ML-HSE06 hybrid DFT gives the (10-12) surface of Ni3O(OH)4 in P-3m1 (from the bulk band edges) an ionization energy of 5.24 eV.

ML-r²SCAN+U gives the (010) surface of Ba2Sr2TiV2F18 in Pmn21 (from the bulk band edges) an ionization energy of 5.97 eV.

ML-r2SCAN meta-GGA gives the (10-10) surface of Gd3CuSiS7 in P63 (from the bulk band edges) an ionization energy of 5.71 eV.

ML-r2SCAN meta-GGA gives a (100) slab of Sn4Ga2Ca3O14 in C2 (from the bulk band edges) an ionization energy of 6.36 eV.